Surrogate-model predictions

With estimated r2SCAN+rVV10, we obtain for tetragonal RuO₂(110) on top of hexagonal Na₃Sb(0001) (remark: this method failed a lab check: work of separation) an ideal work of separation (W_sep) of 1.39 J m⁻².

Calculations on a Bi(0001) coating on N-terminated MoN(112̄0) with estimated r2SCAN+rVV10 (remark: this method has passed no lab check, and failed one on pairs that react) yield a separation work of 0.52 J m⁻².

Calculations on hexagonal NbB₂(112̄0) on top of hexagonal AlB₂(101̄1) with estimated r2SCAN+rVV10 yield an ideal work of separation (W_sep) of 2.78 J m⁻².

Calculations on hexagonal Hf₂S(101̄0) on top of orthorhombic As₂SO₆(001) with estimated r2SCAN+rVV10 (remark: this method failed a lab check: work of separation) yield an ideal work of separation (W_sep) of 1.1 J m⁻².

Calculations on orthorhombic TiSi(001) on top of cubic YMg(100) with estimated r2SCAN+rVV10 yield an ideal work of separation (W_sep) of 2.47 J m⁻².

With estimated r2SCAN+rVV10, we obtain for Cmcm YSi(001) on I4/mmm Bi2O2Se(112) (remark: this method failed a lab check: work of separation) an ideal work of separation (W_sep) of 2.02 J m⁻².

Calculations on orthorhombic Ca₃AsN(110) on top of orthorhombic Ca₃GeO(110) with estimated r2SCAN+rVV10 yield an ideal work of separation (W_sep) of 2.38 J m⁻².

Calculations on cubic Ti₃InN(111) on top of cubic Ag(111) with estimated r2SCAN+rVV10 yield an ideal work of separation (W_sep) of 2.78 J m⁻².

Calculations on hexagonal MoN(101̄0) on top of orthorhombic Bi₂GeO₅(100) with estimated r2SCAN+rVV10 (remark: this method failed a lab check: work of separation) yield an ideal work of separation (W_sep) of 1.62 J m⁻².

With estimated r2SCAN+rVV10, we obtain for hexagonal Co(0001) on top of orthorhombic InS(010) (remark: this method failed a lab check: work of separation) an ideal work of separation (W_sep) of 2.51 J m⁻².

With estimated r2SCAN+rVV10, we obtain for Cd(0001) on TiC(001) (rock salt structure) (remark: this method has passed no lab check, and failed one on pairs that react) a separation work of 1.27 J m⁻².

Calculations on Fm-3m Ir(100) on P63/mmc LaSeF(10-10) with estimated r2SCAN+rVV10 (remark: this method failed a lab check: work of separation) yield an ideal work of separation (W_sep) of 0.75 J m⁻².

With estimated r2SCAN+rVV10, we obtain for orthorhombic OsSb₂(010) on top of monoclinic HgCdO₂(010) an ideal work of separation (W_sep) of 0.81 J m⁻².

With estimated r2SCAN+rVV10, we obtain for tetragonal NbGa₃(101) on top of hexagonal Ru₇B₃(101̄0) an ideal work of separation (W_sep) of 4.06 J m⁻².

With estimated r2SCAN+rVV10, we obtain for cubic Ti₃InN(100) on top of cubic CdS(100) (remark: this method failed a lab check: work of separation) an ideal work of separation (W_sep) of 2.6 J m⁻².

With estimated r2SCAN+rVV10, we obtain for Fm-3m ScSb(100) on P4/mbm V3B2(100) an ideal work of separation (W_sep) of 2.97 J m⁻².

Calculations on TaN(112̄0) (P6̄2m) on top of cubic PrCd(100) with estimated r2SCAN+rVV10 yield an ideal work of separation (W_sep) of 3.02 J m⁻².

With estimated r2SCAN+rVV10, we obtain for hexagonal SrP(101̄0) on top of cubic ZnGa₂O₄(110) an ideal work of separation (W_sep) of 1.93 J m⁻².

Calculations on a Pt(111) coating on Si-terminated Mo₃Si(110) with estimated r2SCAN+rVV10 (remark: this method has passed no lab check, and failed one on pairs that react) yield a separation work of 4.63 J m⁻².

With estimated r2SCAN+rVV10, we obtain for rhombohedral PdCoO₂(0001) on top of trigonal SnSe₂(0001) (remark: this method failed a lab check: work of separation) an ideal work of separation (W_sep) of 2.62 J m⁻².

Calculations on a Ti(0001) coating on NbSi₂(0001) with estimated r2SCAN+rVV10 (remark: this method has passed no lab check, and failed one on pairs that react) yield a separation work of 4.58 J m⁻².

With estimated r2SCAN+rVV10, we obtain for orthorhombic Y₄C₅(010) on top of orthorhombic TaB(010) an ideal work of separation (W_sep) of 4.2 J m⁻².

Calculations on tetragonal Ba₂ZrO₄(001) on top of tetragonal BiOI(001) with estimated r2SCAN+rVV10 yield an ideal work of separation (W_sep) of 0.35 J m⁻².

Calculations on orthorhombic TaB(010) on top of orthorhombic Cu₂MgSiS₄(110) with estimated r2SCAN+rVV10 (remark: this method failed a lab check: work of separation) yield an ideal work of separation (W_sep) of 2.14 J m⁻².

With estimated r2SCAN+rVV10, we obtain for tetragonal HfO₂(100) on top of rhombohedral RbDyS₂(101̄4) an ideal work of separation (W_sep) of 1.01 J m⁻².

With estimated r2SCAN+rVV10, we obtain for Fm-3m PtSn2(111) on R-3m Ba2NF(10-14) (remark: this method failed a lab check: work of separation) an ideal work of separation (W_sep) of 1.11 J m⁻².

Calculations on hexagonal BaAg₅(0001) on top of tetragonal TaNi₂(001) with estimated r2SCAN+rVV10 yield an ideal work of separation (W_sep) of 2.88 J m⁻².

Calculations on cubic TiRu(100) on top of cubic NiAl(110) with estimated r2SCAN+rVV10 yield an ideal work of separation (W_sep) of 3.84 J m⁻².

Calculations on Ccce AuSn4(010) on P63/mmc Pt2Si3(0001) with estimated r2SCAN+rVV10 yield an ideal work of separation (W_sep) of 1.62 J m⁻².

With estimated r2SCAN+rVV10, we obtain for cubic BaSnO₃(110) on top of cubic Ge(100) an ideal work of separation (W_sep) of 1.56 J m⁻².

Calculations on tetragonal NbTe₄(111) on top of cubic ScPt(111) with estimated r2SCAN+rVV10 yield an ideal work of separation (W_sep) of 2.25 J m⁻².

With estimated r2SCAN+rVV10, we obtain for hexagonal AlN(0001)A on top of trigonal TiS₂(0001) an ideal work of separation (W_sep) of 1.46 J m⁻².